# Neural-network predictions (not simulated directly)

When cubic ZnGa₆SnAs₈ (zinc gallium tin arsenide) in F4̄3m is calculated with ML-r2SCAN + SOC, the r2SCAN+SOC band gap is 0.46 eV.
We ran ML-r2SCAN + SOC on monoclinic C₁₄H₁₁N₃O₄ in P2₁ and found that its r2SCAN+SOC band gap is 2.20 eV.
When monoclinic CuSiSe₃ in C2/m is calculated with ML-r2SCAN + SOC, the r2SCAN+SOC band gap is 0.31 eV.
When tetragonal CsKCaF₄ (cesium potassium calcium fluoride) in I4mm is calculated with ML-r2SCAN + SOC, the r2SCAN+SOC band gap is 6.80 eV.
We ran ML-r2SCAN + SOC on trigonal CsRbTl₂S₂ (cesium rubidium thallium sulfide) in P3̄m1 and found that its r2SCAN+SOC band gap is 1.52 eV.
When trigonal K₂RbTlPdCl₁₁ in P312 is calculated with ML-r2SCAN + SOC, the r2SCAN+SOC band gap is 0.45 eV.
We ran ML-r2SCAN + SOC on orthorhombic La₃SbO₇ in Cmcm and found that its r2SCAN+SOC band gap is 3.70 eV.
When NaScF3 in P1 is calculated with ML-r2SCAN + SOC, the r2SCAN+SOC band gap is 0.93 eV.
When cubic Cs₂LuAgF₆ (cesium lutetium silver fluoride) in Fm3̄m is calculated with ML-r2SCAN + SOC, the r2SCAN+SOC band gap is 3.64 eV.
When Pb2B5O9I in Pnn2 is calculated with ML-r2SCAN + SOC, the r2SCAN+SOC band gap is 2.93 eV.
We ran ML-r2SCAN + SOC on triclinic K₃Na₃Si₃Hg₃Se₆S₄ in P1 and found that its r2SCAN+SOC band gap is 2.11 eV.
We ran ML-r2SCAN + SOC on triclinic CsAl(HPO₄)₂ in P1̄ and found that its r2SCAN+SOC band gap is 6.24 eV.
We ran ML-r2SCAN + SOC on monoclinic N₁₃H₁₂Cl₂O₅ in P2₁ and found that its r2SCAN+SOC band gap is 2.39 eV.
When rhombohedral TlYSe₂ (thallium yttrium selenide) in R3̄m is calculated with ML-r2SCAN + SOC, the r2SCAN+SOC band gap is 1.31 eV.
When orthorhombic Sb₃AsTe₆ in Cmc2₁ is calculated with ML-r2SCAN + SOC, the r2SCAN+SOC band gap is 0.22 eV.
We ran ML-r2SCAN + SOC on monoclinic Rb₂Mo₅O₁₆ (rubidium molybdenum oxide) in C2/c and found that its r2SCAN+SOC band gap is 3.08 eV.
When monoclinic TaSI₂ in C2/m is calculated with ML-r2SCAN + SOC, the r2SCAN+SOC band gap is 0.65 eV.
We ran ML-r2SCAN + SOC on monoclinic Pd₁₀H₁₀Br₂N₆O₂Zn in P2₁/m and found that its r2SCAN+SOC band gap is 0.54 eV.
When orthorhombic Tl₂PdBr₃F in Amm2 is calculated with ML-r2SCAN + SOC, the r2SCAN+SOC band gap is 0.76 eV.
When tetragonal Y₃In₅Te₁₂ (yttrium indium telluride) in P4/mbm is calculated with ML-r2SCAN + SOC, the r2SCAN+SOC band gap is 0.84 eV.
We ran ML-r2SCAN + SOC on triclinic ZnGaAlSSe₃ in P1 and found that its r2SCAN+SOC band gap is 2.60 eV.
When orthorhombic CuGaHfS₄ (copper gallium hafnium sulfide) in Imma is calculated with ML-r2SCAN + SOC, the r2SCAN+SOC band gap is 0.22 eV.
We ran ML-r2SCAN + SOC on cubic SrZrCl₆ (strontium zirconium chloride) in Fm3̄m and found that its r2SCAN+SOC band gap is 4.18 eV.
We ran ML-r2SCAN + SOC on Cs2RbK2ReO6 in C2/m and found that its r2SCAN+SOC band gap is 2.60 eV.
We ran ML-r2SCAN + SOC on monoclinic Ca₆Al₂Ga₄Sb₅N₅ in C2 and found that its r2SCAN+SOC band gap is 0.61 eV.
When tetragonal AsPO₅ in P4₁2₁2 is calculated with ML-r2SCAN + SOC, the r2SCAN+SOC band gap is 3.10 eV.
We ran ML-r2SCAN + SOC on Rb6InP3Se14 in C2/c and found that its r2SCAN+SOC band gap is 1.71 eV.
We ran ML-r2SCAN + SOC on triclinic C₁₃H₉BrN₂ in P1̄ and found that its r2SCAN+SOC band gap is 2.64 eV.
We ran ML-r2SCAN + SOC on tetragonal Ag₃AsO₄ in P4/m and found that its r2SCAN+SOC band gap is 0.45 eV.
When K2AgInCl6 in Fm-3m is calculated with ML-r2SCAN + SOC, the r2SCAN+SOC band gap is 1.47 eV.
When monoclinic Fe₂F₃ (iron fluoride) in C2/m is calculated with ML-r2SCAN + SOC, the r2SCAN+SOC band gap is 0.97 eV.
When orthorhombic Na₂ZnTe₂ (sodium zinc telluride) in Ibam is calculated with ML-r2SCAN + SOC, the r2SCAN+SOC band gap is 1.94 eV.